Surrogate-model predictions

[ML-HSE06 hybrid DFT] hafnium zirconium oxide HfZrO₄ (#7), substitutional Ge on the Zr site adjacent to substitutional Ge on the Zr site (Ge_Zr–Ge_Zr), ordered arrangement of the alloy atoms (remark: shallow levels aren't counted): E_CBM - E(2-/4-) = 1.12 eV
[surrogate HSE06 hybrid DFT] cubic diamond (C), vanadium on a lattice site adjacent to a C self-interstitial (remark: shallow levels aren't counted): E_CBM - E(0/-) = 1.92 eV